# Machine-learning estimates for known or invented materials

At the ML-r2SCAN meta-GGA level, SiAu₃In₂ in R3m shows a shear modulus of 19.5 GPa.

According to ML-r2SCAN meta-GGA, BiRh₂Y₅ in P6₃/mmc has a shear modulus of 23.0 GPa.

According to ML-r2SCAN meta-GGA, CsAsN₂ in Pna2₁ has a shear modulus of 35.5 GPa.

At the ML-r2SCAN meta-GGA level, PtTiO4 in Cmme shows a shear modulus of 90 GPa.

At the ML-r2SCAN meta-GGA level, Hf4SnB4N in P63/mmc shows a shear modulus of 153 GPa.

At the ML-r2SCAN meta-GGA level, Pd₅CoTi₂ in I4 shows a shear modulus of 74 GPa.

According to ML-r2SCAN meta-GGA, AlMgYBa in R-3 has a shear modulus of 18.1 GPa.

At the ML-r2SCAN meta-GGA level, TiTaMnRh in P4mm shows a shear modulus of 81 GPa.